According to ML-r2SCAN meta-GGA, Ca6TeP3H3O18 in C2/c, no. 15 (calculated at 300 K) has an isotopically pure lattice thermal conductivity of 1.32 W/(m K). At the ML-r2SCAN meta-GGA level, the ErS/Si(110) contact shows an interface energy of 0.76 J/m². At the ML-r2SCAN+rVV10 with HSE06 band edges level, InSe monolayer in contact with Sc(0001) (remark: this method failed a lab check) shows an electron barrier of 0.91 eV. According to ML-r2SCAN+rVV10, Rb3Er2Cl9 in R-3c, no. 167 (remark: without LO-TO splitting) has a top optical phonon of 304 cm-1. According to ML-r2SCAN+rVV10 with HSE06 band edges, MoS2 monolayer in contact with Mo(100) (remark: this method failed a lab check) has an electron barrier of 0.79 eV. According to ML-r2SCAN+rVV10 with HSE06 band edges, Pm-3m KHgF3(110) on C2/c CaAl4O7(11-1) has a valence offset (film less substrate) of 0.22 eV. At the ML-r2SCAN+rVV10 level, Pnnm OsP2(101) on Pmc21 InGaN2(110) [wurtzite (10-10)] (remark: this method failed a lab check) shows a work of separation of 2.42 J/m². At the ML-r2SCAN meta-GGA level, MgAlGeN3 in Cc shows a bulk modulus of 178 GPa.